Rough figures, taken from calculations and perturbed at random

monoclinic ZrO2, N-Ti pair (NO–TiZr)
functional: approximate HSE06
(+4/+3) charge transition level below the CBM: 4.03 eV

rock salt MgO (Fm-3m), Co_i migration, neutral, unpaired electrons: 1
functional: approximate HSE06
barrier to long-range migration in three dimensions: 0.28 eV

2H-AlN, S-vacancy pair (SN–VN)
functional: approximate HSE06
remark: S_N–v_N(+4) may not be converged
binding energy of the complex for (S_N–Va_N)^•••• from S_N^• + Va_N^••• (energy released on pairing): -1.03 eV

theta-Al2O3, Hf-Hf pair (HfAl–HfAl)
functional: approximate HSE06
binding energy of the complex for (Hf_Al–Hf_Al)^• from Hf_Al^× + Hf_Al^• (energy released on pairing): 0.76 eV